Approximate values from a learned model for real and hypothetical materials.

With ML-HSE06 + spin-orbit coupling, we obtain for the Ga0.4375In0.5625As/In0.5Al0.4375Ga0.0625As heterojunction on In0.375Al0.625As(001) (remark: this method failed a lab check) a conduction band step from In0.5625Ga0.4375As to In0.5Al0.4375Ga0.0625As of 0.45 eV.

With ML-HSE06 + spin-orbit coupling, we obtain for Mg0.3125Zn0.6875O/In0.1875Al0.5625Ga0.25N on AlN(0001) (remark: this method failed a lab check) a conduction band step from Mg0.3125Zn0.6875O to In0.1875Al0.5625Ga0.25N of -0.02 eV.

With ML-HSE06 + spin-orbit coupling, we obtain for the Mg0.3125Hg0.6875Te/Mg0.5625Hg0.4375Te heterojunction on CdTe(001) (remark: this method failed a lab check) a conduction band step from Hg0.6875Mg0.3125Te to Hg0.4375Mg0.5625Te of 0.50 eV.

Calculations on In0.125Al0.5Ga0.375N/Al0.625Ga0.375N on GaN(0001) with ML-HSE06 + spin-orbit coupling (remark: this method failed a lab check) yield a conduction band step from In0.125Al0.5Ga0.375N to Al0.625Ga0.375N of 0.57 eV.

Calculations on GaAs0.6875P0.3125/GaAs0.75P0.125Sb0.125 on GaAs(001) with ML-HSE06 + spin-orbit coupling (remark: this method failed a lab check) yield a conduction band step from GaAs0.6875P0.3125 to GaAs0.75P0.125Sb0.125 of -0.13 eV.

Calculations on the Sn0.03125Si0.96875/gallium phosphide heterojunction on Al0.3125Ga0.6875P(001) with ML-HSE06 + spin-orbit coupling (remark: this method failed a lab check) yield a conduction band step from Si0.96875Sn0.03125 to GaP of 0.56 eV.

Calculations on the Ga0.1875Al0.8125As/In0.125Ga0.875As0.6875Sb0.3125 heterojunction on GaAs(001) with ML-HSE06 + spin-orbit coupling (remark: this method failed a lab check) yield a conduction band step from Al0.8125Ga0.1875As to In0.125Ga0.875As0.6875Sb0.3125 of -0.22 eV.

With ML-HSE06 + spin-orbit coupling, we obtain for the AlSb0.625P0.375/Al0.25Ga0.75As0.1875Sb0.8125 heterojunction on GaSb(001) (remark: this method failed a lab check) a conduction band step from AlP0.375Sb0.625 to Al0.25Ga0.75As0.1875Sb0.8125 of 0.04 eV.

With ML-HSE06 + spin-orbit coupling, we obtain for InSb/AlAs0.125Sb0.875 on InP(001) (remark: this method failed a lab check) a conduction band step from InSb to AlAs0.125Sb0.875 of 0.49 eV.

Calculations on the AlSb0.4375As0.5625/AlP0.1875As0.8125 heterojunction on Al0.5625Ga0.4375P(001) with ML-HSE06 + spin-orbit coupling (remark: this method failed a lab check) yield a conduction band step from AlAs0.5625Sb0.4375 to AlAs0.8125P0.1875 of 0.14 eV.

With ML-HSE06 + spin-orbit coupling, we obtain for Cd0.5625Mg0.4375Se0.6875Te0.3125/InAs0.5625P0.1875Sb0.25 on GaSb(110) (remark: this method failed a lab check) a conduction band step from Cd0.5625Mg0.4375Se0.6875Te0.3125 to InAs0.5625P0.1875Sb0.25 of -0.68 eV.

Calculations on the germanium/In0.0625Al0.8125Ga0.125As heterojunction on GaP(001) with ML-HSE06 + spin-orbit coupling (remark: this method failed a lab check) yield a conduction band step from Ge to In0.0625Al0.8125Ga0.125As of -0.25 eV.

Calculations on the Ga0.75Al0.25Sb/Al0.9375In0.0625Sb heterojunction on InAs(110) with ML-HSE06 + spin-orbit coupling (remark: this method failed a lab check) yield a conduction band step from Al0.25Ga0.75Sb to In0.0625Al0.9375Sb of 0.13 eV.

Calculations on the Mg0.75Zn0.25S/Cd0.625Zn0.375S heterojunction on Ge(001) with ML-HSE06 + spin-orbit coupling (remark: this method failed a lab check) yield a conduction band step from Zn0.25Mg0.75S to Zn0.375Cd0.625S of -0.96 eV.

With ML-HSE06 + spin-orbit coupling, we obtain for the Ge0.84375Si0.15625/Al0.125Ga0.875As0.8125Sb0.1875 heterojunction on GaAs(001) (remark: this method failed a lab check) a conduction band step from Si0.15625Ge0.84375 to Al0.125Ga0.875As0.8125Sb0.1875 of 0.05 eV.

Calculations on the Cd0.625Zn0.375Se/Al0.5625In0.4375As heterojunction on InP(001) with ML-HSE06 + spin-orbit coupling (remark: this method failed a lab check) yield a conduction band step from Zn0.375Cd0.625Se to In0.4375Al0.5625As of 0.50 eV.

Calculations on the gallium arsenide/Al0.5In0.5As heterojunction on Al0.875Ga0.125As(001) with ML-HSE06 + spin-orbit coupling (remark: this method failed a lab check) yield a conduction band step from GaAs to In0.5Al0.5As of 0.12 eV.

With ML-HSE06 + spin-orbit coupling, we obtain for Hg0.1875Zn0.8125Se/AlAs on AlP(001) (remark: this method failed a lab check) a conduction band step from Hg0.1875Zn0.8125Se to AlAs of 0.20 eV.

With ML-HSE06 + spin-orbit coupling, we obtain for the Ga0.25In0.75As/In0.1875Al0.6875Ga0.125Sb heterojunction on In0.5Al0.5As(001) (remark: this method failed a lab check) a conduction band step from In0.75Ga0.25As to In0.1875Al0.6875Ga0.125Sb of 0.96 eV.

Calculations on the In0.5625Al0.4375As0.875Sb0.125/indium phosphide heterojunction on InP(110) with ML-HSE06 + spin-orbit coupling (remark: this method failed a lab check) yield a conduction band step from In0.5625Al0.4375As0.875Sb0.125 to InP of -0.16 eV.

Calculations on In0.5Ga0.5P/CdS on GaAs(001) with ML-HSE06 + spin-orbit coupling (remark: this method failed a lab check) yield a conduction band step from In0.5Ga0.5P to CdS of -0.72 eV.

With ML-HSE06 + spin-orbit coupling, we obtain for the Al0.5625In0.4375Sb/AlSb0.375As0.625 heterojunction on GaSb(001) (remark: this method failed a lab check) a conduction band step from In0.4375Al0.5625Sb to AlAs0.625Sb0.375 of -0.39 eV.

Calculations on the Si0.25Co0.6875Sn0.0625/Ge0.90625Si0.09375 heterojunction on GaAs(110) with ML-HSE06 + spin-orbit coupling (remark: this method failed a lab check) yield a conduction band step from Si0.25Co0.6875Sn0.0625 to Si0.09375Ge0.90625 of -0.16 eV.

With ML-HSE06 + spin-orbit coupling, we obtain for GaSb/In0.25Al0.4375Ga0.3125As0.0625Sb0.9375 on AlSb(110) (remark: this method failed a lab check) a conduction band step from GaSb to In0.25Al0.4375Ga0.3125As0.0625Sb0.9375 of 0.34 eV.